compound, space group, case, method, remark, result
LiNaKAs, P6_3mc, "(10-10)-oriented surface, from the bulk band edges", ML-hybrid DFT (HSE06), -, ionization potential 2.52 eV
ZnxCd1−xSe (x = 0.875)/AlP on a (001) GaAs0.8125P0.1875 substrate, -, -, ML-HSE06 + spin-orbit coupling, this method failed a lab check, conduction band offset (second layer relative to the first layer) -0.18 eV
GaSb/Zn0.25Mg0.75Se0.0625Te0.9375 on InAs(001), -, -, ML-HSE06 + spin-orbit coupling, this method failed a lab check, conduction band offset (second layer relative to the first layer) 0.65 eV
beta-tungsten, -, germanium dissolved at low concentration, ML-DFT (r2SCAN), -, enthalpy of solution from the pure element 0.83 eV
W2GdCsO8, C2/m, "(11-1)-oriented surface, from the bulk band edges", ML-hybrid DFT (HSE06), -, ionization potential 7.97 eV
TaS2(0001) (P6_3/mmc) on Bi4Si3O12(100) (I-43d), -, -, ML-r2SCAN+rVV10 with HSE06 band edges, this method failed a lab check, φBn 2.56 eV
ZnCd2MgSe4, I-4, Pr-on-Cd substitution, ML-hybrid DFT (HSE06), further charges may be stable; 4f levels left out, (1+/0) thermodynamic transition level above the valence band edge 2.23 eV
indium, Fd-3m, palladium dissolved at low concentration, ML-DFT (r2SCAN), -, enthalpy of solution from the pure element -0.50 eV
SnMgAsSb, I2_12_12_1, (121)-oriented surface, an ML model of the study of adsorption in HSE06+D4 (starting from r2SCAN's structures), -, CO adsorption energy (HSE06+D4) -0.58 eV
SrLaMnSbO6, P21, -, ML-r2SCAN+U, without LO-TO splitting, top zone-centre optical mode 683 cm^-1
Al2Ta2Sr3, Pbcm, -, ML-DFT (r2SCAN), -, formation energy from the elements -0.01 eV/atom
ZrPd/a-ZrO2 interface, -, -, ML-DFT (r2SCAN), a learned potential made the glass, unrelaxed work of separation 3.50 J/m^2
Al3SbP2, Cmc21, -, ML-r2SCAN+rVV10, -, CBM effective mass 0.38 m_e
GaP(110) (F-43m)/InP(110) (F-43m) heterointerface, -, -, ML-r2SCAN+rVV10 with HSE06 band edges, -, valence band offset (film relative to the substrate) 0.04 eV
AuAg2Zn8, C2/m, -, ML-DFT (r2SCAN), -, bulk modulus 95 GPa
Pt2Ru3GaTi3, Pmmm, -, ML-DFT (r2SCAN), -, formation energy from the elements -0.80 eV/atom
MoSi2(110)/single-layer WS2, -, -, ML-r2SCAN+rVV10, -, unrelaxed work of separation W_sep 0.65 J/m^2
Te-doped Al at 900 K, -, -, ML-DFT (r2SCAN), -, grain-boundary segregation free energy ΔG_seg -1.07 eV
Si1−xGex (x = 0.3125)/Ge1−xSnx (x = 0.125) on a (001) Si substrate, -, -, ML-HSE06 + spin-orbit coupling, this method failed a lab check, conduction band offset (second layer relative to the first layer) 0.14 eV
In0.125Al0.875As0.5625P0.4375/InxAl1−xP (x = 0.5625) on a (001) InP substrate, -, -, ML-HSE06 + spin-orbit coupling, this method failed a lab check, valence band offset (first layer relative to the second layer) 0.11 eV
ZrNi2Si2 on InGaP2(110), -, -, ML-DFT (r2SCAN), -, interfacial energy 0.88 J/m^2
a-In0.5Lu0.5O1.29N0.14/GaN gate stack, -, -, ML-r2SCAN with hybrid band edges, a learned potential made the glass; this method failed a lab check, conduction band discontinuity (insulator relative to the semiconductor) -0.66 eV
amorphous Zn49Si32Mo10Ge9 oxide, -, -, ML-r2SCAN+rVV10, a learned potential made the glass, material density 4.26 g/cm^3
TaSe2/single-layer SnS2, -, -, ML-r2SCAN+rVV10, -, unrelaxed work of separation W_sep 0.24 J/m^2